Estimates for ideal, clean interfaces

| crystal | theory | remark | work of separation [J/m²] |
|---|---|---|---|
| Ce(111) on MoSi2(001) (molybdenum disilicide structure) | estimated r2SCAN+rVV10 | this method has passed no lab check, and failed one on pairs that react | 3.24 |
| Au(110)/Co2MnGe(110) stack | estimated r2SCAN+rVV10 | - | 2.89 |
| MnIr(101)/Re(10-11) stack | estimated r2SCAN+rVV10 | - | 4.99 |
| ZnO(10−10) with a Nb(110) overlayer | estimated r2SCAN+rVV10 | this method failed a lab check: a work of adhesion's change between two substrates | 2.57 |
| Sn(110)/Li2PdO2(001) stack | estimated r2SCAN+rVV10 | this method failed a lab check: work of separation | 0.41 |
| Li3Sb(111)/Li3N(10-10) stack | estimated r2SCAN+rVV10 | - | 0.81 |
| Ag(100)/LaMg(100) stack | estimated r2SCAN+rVV10 | - | 1.97 |
| Pnnm CrB4(001) on R-3m CaCN2(01-12) | estimated r2SCAN+rVV10 | this method failed a lab check: work of separation | 1.24 |
| ZnTe(110)/GdAlO3(001) stack | estimated r2SCAN+rVV10 | - | 0.59 |
| AuSn(10-10)/Bi2GeTe4(0001) stack | estimated r2SCAN+rVV10 | this method failed a lab check: work of separation | 0.44 |
| Fd-3m TiW(110) [bcc (110)] on Cmcm ScGe(111) | estimated r2SCAN+rVV10 | - | 3.74 |
| Ag3Sn(021)/ScAl3(111) stack | estimated r2SCAN+rVV10 | - | 1.98 |
| Si3Ge(210) [diamond structure (310)]/NaCl(100) stack | estimated r2SCAN+rVV10 | - | 0.27 |
| hexagonal La(0001)/RbNdSe2(0001) stack | estimated r2SCAN+rVV10 | this method failed a lab check: work of separation | 0.34 |
| R-3m Bi2Te3(0001) on P21/m PbTi3O7(001) | estimated r2SCAN+rVV10 | - | 0.29 |
| ZrTe(10-11)/HfB12(110) stack | estimated r2SCAN+rVV10 | - | 3.54 |
| TaN(10-10) [P-6m2]/IrO2(101) stack | estimated r2SCAN+rVV10 | - | 2.04 |
| TiSe(10-10)/BAs(100) stack | estimated r2SCAN+rVV10 | this method failed a lab check: work of separation | 1.34 |
| IrGe4(0001)/Dy(0001) stack | estimated r2SCAN+rVV10 | - | 3.48 |
| BaMoO4(101)/RbI(110) stack | estimated r2SCAN+rVV10 | - | 0.45 |
| Ti2AlN(0001)/ZrB2(10-11) stack | estimated r2SCAN+rVV10 | - | 4.14 |
| Na(110)/Ta(111) stack | estimated r2SCAN+rVV10 | - | 1.4 |
| I4/mcm Ta5Si3(101) on Cmcm Fe3Al2Si4(010) | estimated r2SCAN+rVV10 | - | 4.11 |
| Pm-3m KMgH3(110) on Pnma LaRhO3(100) | estimated r2SCAN+rVV10 | - | 3.02 |
| Ti8C5(01-12)/Ta(110) stack | estimated r2SCAN+rVV10 | - | 4.01 |
| ThN(100)/FeNi3(110) stack | estimated r2SCAN+rVV10 | - | 2.93 |
| Ir(111)/LaGaO3(110) stack | estimated r2SCAN+rVV10 | this method failed a lab check: work of separation | 1.49 |
| CuAu(001)/Co2MnSi(110) stack | estimated r2SCAN+rVV10 | - | 3.43 |
| TaIr3(100)/Ni2B(101) stack | estimated r2SCAN+rVV10 | - | 5.48 |
| Ag(111) on RhSi(001) (FeSi structure) | estimated r2SCAN+rVV10 | this method has passed no lab check, and failed one on pairs that react | 2.12 |
| Pt(111)/YCu5(10-10) stack | estimated r2SCAN+rVV10 | - | 4.57 |
| PdSb2(110)/Cu(100) stack | estimated r2SCAN+rVV10 | - | 2.28 |